{"compound": "Bi2NdTb", "space_group": "I41/amd, tetragonal", "system": "(0 0 1)-oriented surface", "method": "ML-r²SCAN", "H adsorption energy (r2SCAN) [eV]": 0.7}
{"compound": "film of BaSnO3(110) on ZnAl2O4(100)", "method": "ML-r²SCAN+rVV10 with HSE06 band edges", "valence band offset of BaSnO3 with respect to ZnAl2O4 [eV]": 0.2}
{"compound": "film of NbAu2(11-20) on Ru(0001)", "method": "ML-r²SCAN+rVV10", "remark": "this method failed a lab check", "work of separation (WoS) [J/m2]": 4.7}
{"compound": "Be3W on amorphous HfSiO4", "method": "ML-r²SCAN", "remark": "a learned potential made the glass; this method failed a lab check", "effective workfunction Φ_eff [eV]": 4.0}
{"compound": "crystalline NiW on amorphous ZrO2 with 4.5 O/nm² between them", "method": "ML-r²SCAN", "remark": "a learned potential made the glass", "unrelaxed interfacial separation energy per unit area [J/m2]": 3.1}
{"compound": "Ag2FeS4Si", "space_group": "Pc, monoclinic", "system": "(0 1 0)-oriented surface", "method": "ML-r²SCAN", "surface energy [J/m2]": 0.3}
{"compound": "monolayer PtTe2 on Rh(100)", "method": "ML-r²SCAN+rVV10", "unrelaxed separation energy per unit area [J/m2]": 2.2}
{"compound": "KNaS3Zr", "space_group": "C2/c, monoclinic", "system": "temperature: 300", "method": "ML-r²SCAN", "isotopically pure average lattice thermal conductivity at 300 K (r2SCAN, BTE) [W/mK]": 1.2}
{"compound": "amorphous Si0.75Al0.25O0.899N0.651", "method": "ML-r²SCAN+rVV10", "remark": "a learned potential made the glass", "modulus of elasticity [GPa]": 157}
{"compound": "Al3Ge4La2", "space_group": "Cmce, orthorhombic", "method": "ML-r²SCAN", "G [GPa]": 41}
{"compound": "AlCaFO4Si", "space_group": "C2/c, monoclinic", "system": "cobalt substituting for aluminum", "method": "ML-DD-RSH-CAM", "remark": "further charges may be stable", "(+1/0) charge transition level above the VBM [eV]": 1.2}
{"compound": "BeAu/Ga2AsP(001) metal-semiconductor junction", "method": "ML-r²SCAN with HSE06 band edges", "remark": "this method failed a lab check", "n-SBH [eV]": 1.2}
{"compound": "CoSiTa4", "space_group": "Cmmm, orthorhombic", "system": "(1 1 0)-oriented surface", "method": "ML-r²SCAN", "surface energy [J/m2]": 2.7}
{"compound": "Pd", "space_group": "Fm-3m", "system": "dilute Ga solute", "method": "ML-r²SCAN", "E_sol relative to the pure solute element [eV]": -2.0}
{"compound": "Al6Ba3Ga13PdZn3", "space_group": "P63mc, hexagonal", "method": "ML-r²SCAN", "intraband plasma frequency [eV]": 3.3}
{"compound": "amorphous Zr0.91Al0.09O1.257N0.465", "method": "ML-r²SCAN+rVV10", "remark": "a learned potential made the glass", "density [g/cm^3]": 5.4}
{"compound": "Rb2Sb2SeS3", "space_group": "P21", "system": "(100) surface", "method": "ML-r²SCAN+rVV10", "surface energy [J/m2]": 0.2}
{"compound": "BaCaTe4", "space_group": "I422, tetragonal", "system": "(1 1 1)-oriented surface", "method": "ML-r²SCAN", "ionization potential (IP) [eV]": 4.3}
{"compound": "Fe2NbSb2Ta", "space_group": "Pm, monoclinic", "method": "ML-r²SCAN", "estimated band gap [eV]": 0.8}
{"compound": "Mn7Zn14Cu3O32", "space_group": "Cmmm", "method": "ML-r²SCAN+U and HSE06", "static dielectric constant κ": 14}
{"compound": "Mo27Rh2Ta6", "space_group": "Amm2, orthorhombic", "method": "ML-r²SCAN", "estimated band gap [eV]": 0.0}
{"compound": "Pmmn Cu3Sn(100) on P-6m2 InSe(0001)", "method": "ML-r²SCAN+rVV10", "remark": "this method failed a lab check", "work of separation (WoS) [J/m2]": 0.4}
{"compound": "In(101) on PtSi(210) (MnP structure)", "method": "ML-r²SCAN+rVV10", "remark": "this method failed a lab check", "interfacial cleavage energy [J/m2]": 1.7}
{"compound": "CuMg2", "space_group": "I4/mcm, tetragonal", "method": "ML-r²SCAN", "bulk modulus B_0 [GPa]": 60}
{"compound": "CoSc5Nb6O24", "space_group": "P-1", "method": "ML-r²SCAN", "bulk modulus B_0 [GPa]": 190}
{"compound": "O4VY", "space_group": "Cmcm, orthorhombic", "system": "calcium substituting for yttrium", "method": "ML-DD-RSH-CAM", "remark": "further charges may be stable", "(0/−1) charge transition level above the VBM [eV]": 2.0}
{"compound": "FrSm3GdRuO9", "space_group": "P-1", "system": "(010) surface", "method": "ML-r²SCAN", "surface energy [J/m2]": 0.8}
{"compound": "amorphous 46.4ZrO2–28.7SiO2–10.5B2O3–14.4SrO (mol%)", "method": "ML-r²SCAN with HSE06's shift", "remark": "a learned potential made the glass; this method failed a lab check", "estimated optical band gap E_g from the Tauc plot [eV]": 5.5}
{"compound": "Se3TeZn4", "space_group": "R3m, rhombohedral", "system": "(21-31)-oriented surface, from the bulk band edges", "method": "ML-HSE06", "ionization potential (IP) [eV]": 5.4}
{"compound": "HfN13Ta10Y2", "space_group": "C2/m, monoclinic", "method": "ML-r²SCAN", "G [GPa]": 178}
{"compound": "GeNi2Pd4SiY", "space_group": "P-3m1, trigonal", "method": "ML-r²SCAN", "ΔE_f [eV/atom]": -0.6}
{"compound": "CsMn2V5Cr3ClO22", "space_group": "P-1", "method": "ML-HSE06", "estimated band gap [eV]": 2.2}